Formula  Symmetry  Case  Functional  Remark  Result
triclinic ordered Ba$_{0.5}$Sr$_{0.5}$TiGeO$_4$  P$\bar{1}$  -  ML-r2SCAN+U  -  electron effective mass 2.2 m_e
amorphous Sc/Zr-doped La$_2$O$_3$ (11 cation % Sc and 5 cation % Zr)  -  -  ML-r2SCAN+rVV10  a learned potential made the glass  Young's modulus 83 GPa
orthorhombic ZnS$_2$O$_5$  Pbcn  -  ML-r2SCAN  -  mean linear thermal expansion at 300 K 12 ppm/K
orthorhombic BaIn$_2$Te$_4$  Cccm  -  ML-r2SCAN+rVV10  -  electron effective mass 0.3 m_e
amorphous germanium-antimony-tellurium (34 at.% Ge, 14 at.% Sb and 52 at.% Te)  -  -  ML-r2SCAN+rVV10  a learned potential made the glass  density 5.6 g/cm³
orthorhombic ordered Mo$_{0.25}$W$_{0.75}$  Immm  (112)-oriented surface  ML-r2SCAN  -  work function 4.7 eV
Pnma NiGe(101) on Fm-3m HfN(100)  -  -  ML-r2SCAN+rVV10  this method failed a lab check  work of separation 2.6 J/m²
hexagonal Mg$_2$Ag$_6$Ga  P$\bar{6}$2m  -  ML-r2SCAN+rVV10  -  bulk modulus 90 GPa
TiSi$_2$(001) (C54 type) with a CuAu(101) overlayer  -  -  ML-r2SCAN+rVV10  this method failed a lab check  work of separation 2.8 J/m²
BaSn3O7  R-3  -  ML-HSE06  -  predicted band gap 3.9 eV
WSi3 on amorphous HfSiO4 with 4.5 O/nm² between them  -  -  ML-r2SCAN  a learned potential made the glass; this method failed a lab check  effective work function 4.4 eV
CdS$_{1-x}$Te$_x$ (x = 0.25)/In$_{0.75}$Al$_{0.25}$As$_{0.4375}$P$_{0.5625}$ heterojunction on a (001) InAs substrate  -  -  ML-HSE06 + spin-orbit coupling  this method failed a lab check  electron barrier from the first layer into the second 0.2 eV
trigonal Mg$_3$Ga$_2$FeAg$_3$F$_{18}$  P312  -  ML-r2SCAN  -  electron effective mass 46 m_e
cubic Cu$_3$Ga  Fm$\bar{3}$m  (111)-oriented surface  ML-r2SCAN  -  adsorption energy of F by r2SCAN -0.8 eV
trigonal CrGe$_3$  P$\bar{3}$m1  (0001)-oriented surface  ML-r2SCAN  -  surface energy 0.8 J/m2
orthorhombic CdAlSbTe  Pmn2$_1$  native aluminum interstitial  ML-HSE06  further charges may be stable  transition level above valence band (0/-1) 1.7 eV